{"compound": "TlZrTe₂", "space_group": "P-3m1", "method": "ML-r²SCAN", "resistivity times mean free path along worst axis [×10⁻¹⁶ Ω m²]": 53}
{"compound": "Ag₅Te₂Se₂", "space_group": "C2/m", "method": "ML-r²SCAN+rVV10", "resistivity times mean free path along worst axis [×10⁻¹⁶ Ω m²]": 96}
{"compound": "Dy₃ZnSi₂", "space_group": "Pnma", "method": "ML-r²SCAN", "resistivity times mean free path along worst axis [×10⁻¹⁶ Ω m²]": 68}
{"compound": "MgCe₂Ge₂", "space_group": "P4/mbm", "method": "ML-r²SCAN", "resistivity times mean free path along worst axis [×10⁻¹⁶ Ω m²]": 71}
{"compound": "Zr₂V₁₅Mo₂Ru", "space_group": "I4/mmm", "method": "ML-r²SCAN", "resistivity times mean free path along worst axis [×10⁻¹⁶ Ω m²]": 17.3}
{"compound": "Ca3Zn4Sn2", "space_group": "C2/m", "method": "ML-r²SCAN", "resistivity times mean free path along worst axis [×10⁻¹⁶ Ω m²]": 39.8}
{"compound": "CaIr4P3", "space_group": "P4/mmm", "method": "ML-r²SCAN", "resistivity times mean free path along worst axis [×10⁻¹⁶ Ω m²]": 25.5}
{"compound": "Au₂MgAs", "space_group": "R-3m", "method": "ML-r²SCAN", "resistivity times mean free path along worst axis [×10⁻¹⁶ Ω m²]": 14.3}
{"compound": "Ba₂MnAlIn₇Sn₄Au₅", "space_group": "P-6m2", "method": "ML-r²SCAN", "resistivity times mean free path along worst axis [×10⁻¹⁶ Ω m²]": 45.7}
{"compound": "Zr6WSb2", "space_group": "P-62m", "method": "ML-r²SCAN", "resistivity times mean free path along worst axis [×10⁻¹⁶ Ω m²]": 37.8}
{"compound": "Y2Zn4GaSn3", "space_group": "P-4m2", "method": "ML-r²SCAN", "resistivity times mean free path along worst axis [×10⁻¹⁶ Ω m²]": 66}
{"compound": "Pt₆Se₅S₅", "space_group": "P4/mbm", "method": "ML-r²SCAN+U", "resistivity times mean free path along worst axis [×10⁻¹⁶ Ω m²]": 264}